At the ML-r2SCAN and r2SCAN+rVV10 level, Ga4AgSn3P15 (Cm) shows an ε(0) of 16.3.
At the ML-DFT-r2SCAN level, Rb3Ti2B9O19 (P2_12_12_1, #19) shows an ε(0) of 7.0.
According to ML-DFT-HSE06, RuSn7O16 (Immm, #71) has an ε(0) of 12.2.
At the ML-DFT-r2SCAN level, Ca4LaPmTa2O12 (P-1) shows an ε(0) of 33.5.
According to ML-r2SCAN+U, with HSE06's ε∞, Zn4ZrTiO8 (C2/m) has an ε(0) of 36.5.
According to ML-r2SCAN and r2SCAN+rVV10, AgInSnSe4 (C2, #5) has an ε(0) of 10.7.
At the ML-DFT-r2SCAN level, RbTiF4 (P4/nmm, #129) shows an ε(0) of 7.9.
At the ML-HSEsol level, BaCl2·2H2O (P2_1/c, #14) shows an ε(0) of 7.8.
At the ML-DFT-r2SCAN level, ordered PbSe0.25S0.75 (R-3m, #166) shows an ε(0) of 160.
According to ML-r2SCAN+rVV10, SrB2Se4 (Cccm, #66) has an ε(0) of 8.4.
According to ML-r2SCAN+rVV10 and HSE06, C19H13ClN2O2 (P-1, #2) has an ε(0) of 4.10.
At the ML-DFT-r2SCAN level, Ba3SrLiB3N6 (P-1, #2) shows an ε(0) of 14.5.
At the ML-DFT-HSE06 level, GdLuGaAuO6 (I4_1/a, #88) shows an ε(0) of 16.1.
According to ML-DFT-r2SCAN, MgZnMo2Pt2O12 (Cm) has an ε(0) of 16.9.
At the ML-DFT-r2SCAN level, SrBiO2I (Cmcm, #63) shows an ε(0) of 12.8.
At the ML-r2SCAN+U and HSE06 level, BaB2S4O16 (P2_1/c, #14) shows an ε(0) of 5.58.
At the ML-r2SCAN+rVV10 and HSE06 level, RbMnP (P4/nmm, #129) shows an ε(0) of 9.4.
According to ML-r2SCAN and r2SCAN+rVV10, ordered IrI1.2Cl1.8 (P4_12_12, #92) has an ε(0) of 6.7.
According to ML-r2SCANh, Ag3In3P2S8 (P1, #1) has an ε(0) of 13.6.
According to ML-r2SCAN+rVV10, CdIn2SiAs4 (I-4, #82) has an ε(0) of 15.0.
According to ML-DFT-r2SCAN, Ni3CdTa2O9 (P-3m1, #164) has an ε(0) of 27.2.
At the ML-r2SCAN and HSE06 level, NaCeGd3CdInS9 (R3m) shows an ε(0) of 12.4.
At the ML-r2SCAN+U and HSE06 level, CuTiSbO6 (P4_2nm, #102) shows an ε(0) of 24.7.
At the ML-r2SCAN and r2SCAN+rVV10 level, AgC12F2H8Cl (C2, #5) shows an ε(0) of 3.92.
According to ML-r2SCAN+U and HSE06, K3RbNa6Fe2O8 (Aea2) has an ε(0) of 9.8.
According to ML-DFT-r2SCAN, YO2 (C2/c, #15) has an ε(0) of 11.7.
According to ML-DFT-r2SCAN, YSc5N6 (C2/m, #12) has an ε(0) of 69.
According to ML-r2SCAN+U and HSE06, K3P3S8 (P-3m1) has an ε(0) of 7.3.
According to ML-DFT-HSE06, Sr3Ga3Ti2TaO14 (P321, #150) has an ε(0) of 21.6.
At the ML-DFT-r2SCAN level, Sc2MoO6 (P-31m, #162) shows an ε(0) of 80.
At the ML-r2SCAN and r2SCAN+rVV10 level, Sr4SiAs4 (P4_2/nmc, #137) shows an ε(0) of 15.2.
According to ML-DFT-r2SCAN, Li2YMn2Zr2N6H (Cm, #8) has an ε(0) of 29.4.